About these data: all values are estimated by a machine-learned model of the named method and are neither calculated nor measured. Some random noise has been added.

Checked the ML-HSE06 neutral binding energy (referenced to the two isolated neutral defects, positive if pairing is favoured) for one Cr atom in an interstitial position immediately neighbouring the Fe interstitial in SiGe and got 1.06 eV.
In the case of the vacancy-dopant cluster Ga2BV in germanium (remark: all defects neutral), the total cluster binding energy from ML-HSE06 is 0.8 eV.
With exchange and correlation described by ML-HSE06, the pair binding strength (energy by which the neutral pair lies below its separate neutral constituents) for one Co atom in an interstitial position with the F interstitial as its nearest neighbour in SiGe (F-43m) is about 0.9 eV.
The ML-HSE06 functional places the total association energy (energy released when the vacancy and all dopants come together, all species neutral) for a monovacancy with three Mg substituted in its first shell in Si (Fd-3m) at 5.27 eV.
If you need the neutral-interstitial binding energy for an extra Cr atom between lattice sites trapped by a monovacancy with three N substituted in its first shell in Si, ML-HSE06 gives 0.92 eV.
For a complex of Fe at an interstitial site and an extra Zn atom between lattice sites at nearest-neighbour separation in Si (Fd-3m), the ML-HSE06 pair binding strength (energy by which the neutral pair lies below its separate neutral constituents) is 0.93 eV.
In the ML-HSE06 description of a defect pair in SiGe, ordered as zinc blende (the real alloy is random) with Br at a site normally held by Ge next to O at an interstitial site, the pair stabilization energy (energy saved by combining two neutral defects into a neutral complex) is about 2.3 eV.
In the ML-HSE06 description of Be at a site normally held by Ge next to Cr occupying one Ge site in germanium, the pair binding strength (energy by which the neutral pair lies below its separate neutral constituents) is 0.3 eV.
For the La_Ge substitutional defect in the first coordination shell of the C_i defect in germanium, the pair binding energy (energy of the isolated neutral defects minus that of the neutral pair) at the ML-HSE06 level of theory is 2.01 eV.
The ML-HSE06 result for the attachment energy (one extra neutral interstitial joining a neutral cluster, positive if bound) of Fe at an interstitial site attached to a dopant-vacancy complex of composition PV in germanium is 3.6 eV.
The ML-HSE06 result for the total association energy (energy released when the vacancy and all dopants come together, all species neutral) of a vacant site bordered by three Zn and one Bi in substitutional positions in germanium is 4.8 eV.
Question: For Na on a host lattice site and one Cu atom in an interstitial position side by side in silicon (remark: all defects neutral), what is the defect-defect binding energy in ML-HSE06? Answer: 2.8 eV.
Result for an interstitial Hf atom held at a single Bi2V defect in silicon, ML-HSE06 level, trapping energy (energy released when the neutral cluster binds one more neutral interstitial): about 2.19 eV.
Checked the ML-HSE06 trapping energy (energy released when the neutral cluster binds one more neutral interstitial) for one Ta atom in an interstitial position trapped by the Al4V complex in germanium and got 2.56 eV.
In the ML-HSE06 description of interstitial H held at a monovacancy with one Sb substituted in its first shell in Si, the interstitial binding energy (relative to the existing neutral cluster and a distant neutral interstitial, positive if bound) is 2.3 eV.
If ML-HSE06 is used for the complex formed when interstitial Pt joins a complex of one vacancy and four Zn on adjoining lattice sites in Si (Fd-3m) (remark: all defects neutral), the resulting interstitial-to-cluster binding energy is about 2.17 eV.
We consider the Au_i defect held at a vacancy whose nearest neighbours include four Mg in germanium, for which the ML-HSE06 attachment energy (one extra neutral interstitial joining a neutral cluster, positive if bound) is 4.0 eV.
The ML-HSE06 prediction for the binding energy of the Ti_Ge substitutional defect adjacent to La at a site normally held by Ge in Ge (Fd-3m) (remark: all defects neutral) is about 2.0 eV.
